ML estimates for known or invented materials (not simulated directly).

Cs8Pa3OsO8F16 in No. 12
functional: ML-r2SCAN with spin–orbit coupling
magnitude of the valence-band spin splitting: 0.00 meV

YMg2Si2 in No. 8
functional: ML-r²SCAN
remark: probably metallic, and in good metals electrons carry most of the heat
minimum lattice thermal conductivity: 1.05 W/m-K

BaNbSbO6 in No. 149
functional: ML-r2SCAN+U
linear pressure coefficient of Eg: 9 meV/GPa

Cd5Al4S11 in No. 5
functional: ML-r2SCAN+rVV10
predicted minimum direct band gap: 2.66 eV